Estimates from a network trained on simulations for known or invented materials (not simulated directly).

ErSb/GaN (0001) Schottky junction
functional: ML-r2SCAN with HSE06 band edges
remark: this method failed a lab check; 4f levels left out
electron barrier: 0.73 eV

Ta3B4/Si (111) Schottky junction
functional: ML-r2SCAN with HSE06 band edges
remark: this method failed a lab check
electron barrier: 0.55 eV

ReB2/Si (111) Schottky junction, with As segregation
functional: ML-r2SCAN with HSE06 band edges
remark: this method failed a lab check
electron barrier: 0.32 eV

TiC/AlGaN2 (10-10) Schottky junction
functional: ML-r2SCAN with HSE06 band edges
remark: this method failed a lab check
electron barrier: 1.48 eV